Machine-learning estimates, not calculations

Calculations on bcc Na(111)/C15 MgCu2(111) with ML-estimated r2SCAN+rVV10 yield a work of separation of 1.39 J/m^2. Calculations on the Zr(0001)–RuO2(100) (rutile type) interface with ML-estimated r2SCAN+rVV10 (remark: this method has passed no lab check, and failed one on pairs that react) yield a work of separation of 5.8 J/m^2.